Approximate values: calculated results with some random noise added.

As for Pt_i migration in rutile germanium dioxide (P42/mnm, q=+2), the ΔE_m ([0 0 1] direction) with approximate HSE06 hybrid DFT comes out at about 1.7 eV.
For migration of the Be_Ga–V_Ga pair in zincblende gallium antimonide (F-43m, q=-4) (remark: The guest and the vacancy have formal charges of one sign, so they may repel, and be kept together only by the definition), we find the approximate r2SCAN meta-GGA E_m (3D) to be 1.8 eV.
The entry for Co_i migration in ordered zincblende GaInAs2 (P-4m2, q=+1, unpaired electrons: 2) (remark: The search reached its limit of time before it had tried every likely hop, so a lower path is likelier than usual) records the approximate r2SCAN meta-GGA migration barrier in the (0 0 1) plane as 0.52 eV.
The migration barrier in the (0 0 1) plane for Ge migration by the interstitial mechanism in WS2 (P63/mmc, bulk 2H, charge 0) (remark: r2SCAN's barrier changed by -0.12 eV from the smaller supercell to the larger, so it may not be converged in the cell's size), according to approximate HSE06 hybrid DFT, is about 0.26 eV.
